Output of a DFT surrogate for possibly hypothetical materials:

ML-DFT (r2SCAN) predicts that a-SiO2/a-HfO2 (oxide layer: 75% Nb + 25% Tl) (remark: a learned potential made the glass; this method failed a lab check; the HfO2 is largely crystalline) has a ΔVt of -0.43 V.
ML-DFT (r2SCAN) predicts that a-SiO2/a-HfO2 (oxide layer: 75% Pb + 25% La) (remark: a learned potential made the glass; this method failed a lab check; the HfO2 is largely crystalline) has a ΔVt of -0.85 V.
ML-DFT (r2SCAN) predicts that a-SiO2/a-HfO2 (oxide layer: 50% Ba + 50% Hg) (remark: a learned potential made the glass; this method failed a lab check; the HfO2 is largely crystalline) has a ΔVt of -1.17 V.
ML-DFT (r2SCAN) gives a-SiO2/a-HfO2 (oxide layer: 50% Ba + 50% Zr) (remark: a learned potential made the glass; this method failed a lab check; the HfO2 is largely crystalline) a ΔVt of -0.86 V.
ML-DFT (r2SCAN) gives a-SiO2/a-HfO2 (oxide layer: 50% La + 50% Tl) (remark: a learned potential made the glass; this method failed a lab check; the HfO2 is largely crystalline) a ΔVt of -0.92 V.
ML-DFT (r2SCAN) predicts that amorphous SiO2/HfO2 with an oxide layer of Ce, at 3.6×10¹⁴ cations/cm² (remark: a learned potential made the glass; this method failed a lab check; the HfO2 is largely crystalline) has a ΔVt of -0.49 V.
ML-DFT (r2SCAN) gives a-SiO2/a-HfO2 (oxide layer: 75% Pb + 25% Ba) (remark: a learned potential made the glass; this method failed a lab check; the HfO2 is largely crystalline) a ΔVt of -1.11 V.
ML-DFT (r2SCAN) gives SiO2/HfO2 (amorphous, dipole layer: Po oxide, cation dose: 10.9×10¹⁴/cm²) (remark: a learned potential made the glass; this method failed a lab check; the HfO2 is largely crystalline) a ΔVt of -0.84 V.
ML-DFT (r2SCAN) gives a-SiO2/a-HfO2 (oxide layer: 75% Nb + 25% Bi) (remark: a learned potential made the glass; this method failed a lab check; the HfO2 is largely crystalline) a ΔVt of -0.34 V.
ML-DFT (r2SCAN) predicts that a-SiO2/a-HfO2 (oxide layer: 50% Be + 50% Ti) (remark: a learned potential made the glass; this method failed a lab check; the HfO2 is largely crystalline) has a ΔVt of 0.03 V.
ML-DFT (r2SCAN) predicts that amorphous SiO2/HfO2 with an oxide layer of 75% In and 25% Th (remark: a learned potential made the glass; this method failed a lab check; the HfO2 is largely crystalline) has a ΔVt of -0.16 V.
ML-DFT (r2SCAN) predicts that the amorphous SiO2/HfO2 interface modified by a layer of thulium oxide (remark: a learned potential made the glass; this method failed a lab check; the HfO2 is largely crystalline) has a ΔVt of -0.24 V.
ML-DFT (r2SCAN) predicts that amorphous SiO2/HfO2 with an oxide layer of 50% Ba and 50% Ho (remark: a learned potential made the glass; this method failed a lab check; the HfO2 is largely crystalline) has a ΔVt of -0.92 V.
ML-DFT (r2SCAN) gives a-SiO2/a-HfO2 (oxide layer: 75% W + 25% U) (remark: a learned potential made the glass; this method failed a lab check; the HfO2 is largely crystalline) a ΔVt of -0.23 V.
ML-DFT (r2SCAN) gives a-SiO2/a-HfO2 (oxide layer: 75% Pb + 25% Ta) (remark: a learned potential made the glass; this method failed a lab check; the HfO2 is largely crystalline) a ΔVt of -0.73 V.
ML-DFT (r2SCAN) gives a-SiO2/a-HfO2 (oxide layer: 75% Sn + 25% P) (remark: a learned potential made the glass; this method failed a lab check; the HfO2 is largely crystalline) a ΔVt of -0.16 V.